MnAg₃W₂(PO₄)₆ (P1, triclinic) | ML-r2SCAN+U | universal anisotropy 2.0
HfTa₄Tc₅ (P4/mmm, tetragonal) | ML-DFT-r2SCAN | universal anisotropy 0.3
Y₃CoSb₃Rh (C2/m, monoclinic) | ML-DFT-r2SCAN | universal anisotropy 0.4
Ca₇ZrZn₅Cu₆Ru₄ (Cmc2₁, orthorhombic) | ML-DFT-r2SCAN | universal anisotropy 0.4